Machine-learning estimates, not calculations

When hexagonal Zr(10-11)/hexagonal WSe2(0001) is calculated with ML-estimated r²SCAN+rVV10 (remark: this method failed a lab check: work of separation), the work of separation per unit area is 1.81 J m⁻².

When the Al3Sc(111)–N-terminated δ-MoN-structured MoN(11−20) interface is calculated with ML-estimated r²SCAN+rVV10 (remark: this method has passed no lab check, and failed one on pairs that react), the interface separation energy is 2.5 J m⁻².

When hexagonal MoN(10-10)/fcc Pt(110) is calculated with ML-estimated r²SCAN+rVV10, the work of separation per unit area is 3.87 J m⁻².

We ran ML-estimated r²SCAN+rVV10 on fcc Cu(100)/NaTl-type LiGa(111) and found that its work of separation per unit area is 1.71 J m⁻².

When cubic ScB12(110)/orthorhombic CaCl2(010) is calculated with ML-estimated r²SCAN+rVV10 (remark: this method failed a lab check: work of separation), the work of separation per unit area is 1.01 J m⁻².

We ran ML-estimated r²SCAN+rVV10 on tetragonal Mo3B2(201)/cubic NiMnSb(110) and found that its work of separation per unit area is 3.41 J m⁻².

We ran ML-estimated r²SCAN+rVV10 on I4/mmm Bi2O2Se(103) on P-4m2 Ga2AsP(100) [zincblende (110)] and found that its work of separation per unit area is 0.76 J m⁻².

We ran ML-estimated r²SCAN+rVV10 on the Cu3Au(111)–rock salt-structured VN(110) interface (remark: this method has passed no lab check, and failed one on pairs that react) and found that its interface separation energy is 2.7 J m⁻².

We ran ML-estimated r²SCAN+rVV10 on R-3m PdCoO2(01-12) on Pm-3m SrZrO3(100) (remark: this method failed a lab check: work of separation) and found that its work of separation per unit area is 1.75 J m⁻².

We ran ML-estimated r²SCAN+rVV10 on fcc Rh(110)/monoclinic BiS2(10-1) (remark: this method failed a lab check: work of separation) and found that its work of separation per unit area is 2.92 J m⁻².

We ran ML-estimated r²SCAN+rVV10 on P63/mmc Cd(0001) on Pm-3m NbIr3(110) and found that its work of separation per unit area is 3.2 J m⁻².

We ran ML-estimated r²SCAN+rVV10 on WC-type ZrTe(11-20)/hexagonal Co(0001) and found that its work of separation per unit area is 2.58 J m⁻².

We ran ML-estimated r²SCAN+rVV10 on Pnma SrRuO3(100) on P63/mmc WS2(0001) (remark: this method failed a lab check: work of separation) and found that its work of separation per unit area is 0.8 J m⁻².

We ran ML-estimated r²SCAN+rVV10 on tetragonal MoO2(100)/orthorhombic SrCaSi(001) (remark: this method failed a lab check: work of separation) and found that its work of separation per unit area is 1.95 J m⁻².

When the Re(0001)–MnP-structured IrSi(011) interface is calculated with ML-estimated r²SCAN+rVV10 (remark: this method has passed no lab check, and failed one on pairs that react), the interface separation energy is 3.95 J m⁻².

We ran ML-estimated r²SCAN+rVV10 on tetragonal PaAs2(001)/hexagonal PdTe(10-10) and found that its work of separation per unit area is 0.67 J m⁻².